Properties predicted by machine learning for materials that may not exist (not first-principles results).

| Compound | Symmetry | Functional | Predicted volume deformation potential of the minimum direct band gap [eV] |
|---|---|---|---|
| Sc2S3 | C2/m | ML-r²SCAN+rVV10 | 2.68 |
| Ca3PCl3 | Pm-3m | ML-r²SCAN+rVV10 | 2.26 |
| RbAlAs2O7 | P-1 | ML-r2SCAN | -3.17 |
| GdTl2O4 | C2/c | ML-r2SCAN | -0.51 |